Estimates for ideal, clean interfaces

Rh2O3(010) with a NaAlF4(010) overlayer was studied in ML-r2SCAN+rVV10, where its work of separation per unit area equals 0.5 J/m2.

Within ML-r2SCAN+rVV10, As2Te3(201) with a NbIr(100) overlayer (remark: this method failed a lab check: work of separation) is found to have a work of separation per unit area of 2.9 J/m2.

Pnma PbCl2(001) on Fm-3m MgS(100) was studied in ML-r2SCAN+rVV10, where its work of separation per unit area equals 0.4 J/m2.

P63/mmc Ti2AlC(0001) on Cmcm AgCuS(010) was studied in ML-r2SCAN+rVV10 (remark: this method failed a lab check: work of separation), where its work of separation per unit area equals 3.6 J/m2.

Within ML-r2SCAN+rVV10, BaZrO3(100) with an YCuS2(100) overlayer is found to have a work of separation per unit area of 0.9 J/m2.

Within ML-r2SCAN+rVV10, Na2HgO2(110) with a ScNi2(110) overlayer (remark: this method failed a lab check: work of separation) is found to have a work of separation per unit area of 3.4 J/m2.

I-4 ZnAl2Te4(100) on Pa-3 PtP2(100) was studied in ML-r2SCAN+rVV10, where its work of separation per unit area equals 0.7 J/m2.

Within ML-r2SCAN+rVV10, LaZn(110) with a Ta5N6(0001) overlayer is found to have a work of separation per unit area of 2.5 J/m2.

K2MgH4(001) with a TiS2(0001) overlayer was studied in ML-r2SCAN+rVV10, where its work of separation per unit area equals 0.4 J/m2.

CaO2H2(0001) with a Sr3V2O8(0001) overlayer was studied in ML-r2SCAN+rVV10, where its work of separation per unit area equals 0.8 J/m2.

Within ML-r2SCAN+rVV10, NbPd3(101) with a TaTe4(100) overlayer is found to have a work of separation per unit area of 2.5 J/m2.

P6/mmm TaB2(10-11) on Pm-3m MgPd(110) was studied in ML-r2SCAN+rVV10, where its work of separation per unit area equals 2.8 J/m2.

PdGe(101) with a Li(100) overlayer was studied in ML-r2SCAN+rVV10, where its work of separation per unit area equals 2.1 J/m2.

Fm-3m Co2MnGe(110) on P21/m TaSe3(10-2) was studied in ML-r2SCAN+rVV10, where its work of separation per unit area equals 1.3 J/m2.

Within ML-r2SCAN+rVV10, TaBO4(100) with a TiSb2(112) overlayer (remark: this method failed a lab check: work of separation) is found to have a work of separation per unit area of 1.5 J/m2.

Within ML-r2SCAN+rVV10, TiAl(101) with a monoclinic MoO2(010) overlayer is found to have a work of separation per unit area of 3.5 J/m2.

Within ML-r2SCAN+rVV10, BiF3(010) with a Cr3Si(100) overlayer (remark: this method failed a lab check: work of separation) is found to have a work of separation per unit area of 1.3 J/m2.

Within ML-r2SCAN+rVV10, YbHg(110) with a CoSi(110) overlayer is found to have a work of separation per unit area of 2.5 J/m2.

MgAg(110) with a ZrN(100) overlayer was studied in ML-r2SCAN+rVV10, where its work of separation per unit area equals 1.6 J/m2.

Bi2GeTe4(0001) with a BaMg2Bi2(0001) overlayer was studied in ML-r2SCAN+rVV10, where its work of separation per unit area equals 0.4 J/m2.

Within ML-r2SCAN+rVV10, Im-3m Fe(110) on P42/nmc ZrO2(001) (remark: this method failed a lab check: work of separation) is found to have a work of separation per unit area of 1.8 J/m2.

Within ML-r2SCAN+rVV10, TiAl(101) in contact with AlN(10−10) (remark: this method failed its lab check) is found to have an interface separation energy of 3 J/m2.

Within ML-r2SCAN+rVV10, I41/amd CaCrO4(100) on Cmcm CaSO4(100) is found to have a work of separation per unit area of 1 J/m2.

Within ML-r2SCAN+rVV10, ZnSiAs2(110) with a Mo(100) overlayer (remark: this method failed a lab check: work of separation) is found to have a work of separation per unit area of 3.3 J/m2.